Surrogate-model predictions

CaF2 in Fm-3m, Si on F's site next to Ta on Ca's site by ML-predicted HSE06 hybrid DFT -> pairing energy (Si_F^{-2} + Ta_Ca^{+1} -> (Si_F–Ta_Ca)^{-1}, energy cost of separating the pair) 2.7 eV